GeSeO (Pnna) was studied in ML-r2SCAN+rVV10, where its vib. free energy (50 K) equals 50.7 meV per atom.

the interface of InAs0.375P0.625 with In0.1875Al0.8125Sb, pseudomorphic on GaSb(110) was studied in ML-HSE06 with spin–orbit coupling, where its estimated Eg(second layer) equals 1.21 eV.